All values below are estimates from a machine-learned model of what the named method would give, not calculations or measurements. Some random noise has been added.

For a system consisting of a single Cr interstitial held at a vacancy with four Te on neighbouring lattice sites in Ge, the ML-predicted HSE06 incremental binding energy (separate cluster and interstitial minus the combined complex, all neutral) is about 0.53 eV.
System: the defect formed when the V_Ge defect captures an extra W atom between lattice sites in SiGe (F-43m); functional: ML-predicted HSE06; neutral-pair binding energy (positive when the pair is more stable than its separate neutral parts): 2.89 eV.
We consider a pair of adjacent defects in SiGe comprising one Ru atom in place of a host Ge atom and one H atom in place of a host Si atom, for which the ML-predicted HSE06 pair dissociation energy (energy needed to split the neutral pair into isolated neutral defects) is about 1.6 eV.
The ML-predicted HSE06 interstitial detachment energy (cost of moving the added interstitial far from the cluster, all species neutral) for a single Co interstitial added to the Be3V complex in germanium is 1.6 eV.
Estimated interstitial trapping energy (energy before capture minus energy after, neutral charge states throughout) for the defect in Ge (Fd-3m) made by adding an interstitial Ru atom to a monovacancy with three S substituted in its first shell (ML-predicted HSE06): about 2.0 eV.
For Cu at an interstitial site bound to a vacancy with two B on neighbouring lattice sites in Si (Fd-3m), the ML-predicted HSE06 interstitial binding energy (relative to the existing neutral cluster and a distant neutral interstitial, positive if bound) is about 3.1 eV.
Property: capture energy (drop in energy on adding one neutral interstitial to the neutral cluster); system: one Ag atom in an interstitial position added to a cluster of two Be substituted next to a vacancy in Ge (Fd-3m); ML-predicted HSE06 value: 3.81 eV.
In this work, the pairing energy (isolated neutral defects minus neutral pair, positive if bound) for Al at an interstitial site in the first coordination shell of Na occupying one Si site in silicon at the ML-predicted HSE06 level is 4.3 eV.
Here the neutral complex binding energy for the nearest-neighbour pair of the Y_Si substitutional defect and Fe at a site normally held by Si in SiGe is given by ML-predicted HSE06 as 0.9 eV.
At the ML-predicted HSE06 level, the trapping energy (energy released when the neutral cluster binds one more neutral interstitial) for a vacancy whose nearest neighbours include one Mg in germanium with the Mn_i defect attached is 2.3 eV.
In this work, the association energy (energy released on pairing, with all species neutral) for a pair of adjacent defects in Si comprising one Pt atom in place of a host Si atom and the Br_Si substitutional defect at the ML-predicted HSE06 level is about 2.0 eV.
The ML-predicted HSE06 number for the defect-pair binding energy (all species neutral, positive for attraction) of substitutional Sb directly beside H on a host lattice site in Ge is 1.56 eV.
Property: binding energy (cost of moving the two defects far apart, all species neutral); system: interstitial Pd and a single F interstitial in adjacent positions in the SiGe, ordered as zinc blende (the real alloy is random) lattice; ML-predicted HSE06 value: about 0.8 eV.
Within ML-predicted HSE06, the neutral-pair binding energy for the first-neighbour pair formed by Ba occupying one Ge site and C on the Ge sublattice in Ge comes to about 1.2 eV.
